Properties predicted by machine learning for real and hypothetical materials (not first-principles results)

* triclinic PdTi₂Ta₃(PO₄)₆ in P1, triclinic: ML-HSE06 predicted VBM–CBM gap 1.78 eV
* SrO(100) (Fm-3m)/Ge(111) (Fd-3m) junction: ML-r²SCAN+rVV10 with HSE06 band edges VBM of SrO relative to Ge -2.99 eV
* monoclinic RbBS₃ in P2₁/c, monoclinic: ML-r2SCAN m_e* 2.56 mₑ
* cubic ordered AlSb₀.₁₂₅P₀.₈₇₅ in F-43m, cubic: ML-r2SCAN static dielectric constant 9.9
* monoclinic Mg₆TlAl₃ in P2₁/m, monoclinic: ML-r²SCAN, from the Fermi surface average plasma frequency ω_p 5.93 eV
* amorphous Te₀.₅₈Zn₀.₃₁Hf₀.₁₁O₁.₆₉: ML-r²SCAN+rVV10 (remark: a learned potential made the glass) Young's modulus 55 GPa
* amorphous Hf₉Se₈₀Ta₃Te₈: ML-r²SCAN+rVV10 (remark: a learned potential made the glass) formation energy per atom (E_form) -0.25 eV atom⁻¹
* GeO2 in C2/m, (001) surface, from the bulk band edges: ML-HSE06 valence band maximum below the vacuum level 9.82 eV
* 51.9Ta₂O₅-33.3La₂O₃-14.8ZrO₂ glass (mol%): ML-r²SCAN with HSE06's shift (remark: a learned potential made the glass; this method failed a lab check) predicted optical band gap (Tauc) 4.98 eV
* MgAu(100) (Pm-3m)/KTbS₂(10-14) (R-3m): ML-r²SCAN+rVV10 (remark: this method failed a lab check) ideal work of separation (W_sep) 0.82 J m-2
* orthorhombic Zn₂InAsN₄ in Pmn2₁, orthorhombic: ML-r2SCAN effective hole mass 1.22 mₑ
* SiGe (Ge fraction 0.78125)/SiGe (Ge fraction 0.0625) heterojunction on a (110) Si substrate: ML-HSE06 + SOC (remark: this method failed a lab check) CBM of Si₀.₉₃₇₅Ge₀.₀₆₂₅ relative to Si₀.₂₁₈₇₅Ge₀.₇₈₁₂₅ -0.10 eV
* amorphous Al₀.₇₇Ta₀.₂₃O₁.₇₃: ML-r2SCAN (remark: a learned potential made the glass) static dielectric constant 10.8
* NbFe2C2 in P-3m1: ML-r2SCAN elastic shear modulus 112 GPa
* tetragonal BaCoO₂ in I-42d, tetragonal: ML-r2SCAN optical permittivity ε_opt 4.87
* InSi2C2N in R3m, (11-20) surface: ML-r2SCAN valence band maximum below the vacuum level 5.01 eV
* InAlP (In fraction 0.5)/GaAsSb (Sb fraction 0.375) heterojunction on a (001) In₀.₁₂₅Ga₀.₈₇₅As substrate: ML-HSE06 + SOC (remark: this method failed a lab check) VBM of In₀.₅Al₀.₅P relative to GaAs₀.₆₂₅Sb₀.₃₇₅ -1.23 eV
* Ac(CN2)F in Cmcm: ML-r2SCAN (remark: without LO-TO splitting) ω_max(Γ) 2100 cm-1
* amorphous Ta₀.₅₅Ti₀.₄₅O₂.₂₇₅: ML-r2SCAN (remark: a learned potential made the glass) static dielectric constant 23.2
* (0001) hexagonal Hf₂N₂Se surface in P6₃/mmc, hexagonal: ML-r2SCAN valence band maximum below the vacuum level 6.50 eV
* ZnCdSe (Zn fraction 0.5)/Zn₀.₄₃₇₅Cd₀.₅₆₂₅S₀.₆₈₇₅Te₀.₃₁₂₅ heterojunction on a (001) AlAs₀.₂₅Sb₀.₇₅ substrate: ML-HSE06 + SOC (remark: this method failed a lab check) VBM of Zn₀.₅Cd₀.₅Se relative to Zn₀.₄₃₇₅Cd₀.₅₆₂₅S₀.₆₈₇₅Te₀.₃₁₂₅ -0.26 eV
* YAgBi2S5 in Cmc21: ML-HSE06 predicted VBM–CBM gap 1.72 eV
* AlGaAs (Al fraction 0.25)/Hg₀.₄₃₇₅Zn₀.₂₅Cd₀.₁₂₅Mg₀.₁₈₇₅Se heterojunction on a (001) ZnTe substrate: ML-HSE06 + SOC (remark: this method failed a lab check) VBM of Al₀.₂₅Ga₀.₇₅As relative to Hg₀.₄₃₇₅Zn₀.₂₅Cd₀.₁₂₅Mg₀.₁₈₇₅Se 0.74 eV
* NbMoS in P4/nmm, (001) surface: ML-r²SCAN+rVV10 work function φ 4.23 eV